Approximate values from a learned model for possibly hypothetical materials (not calculations):

Within ML-DFT (r2SCAN), Ca9Zn3O5 (P2/c) (remark: without LO-TO splitting) is found to have a top zone-centre optical mode of 453 cm-1.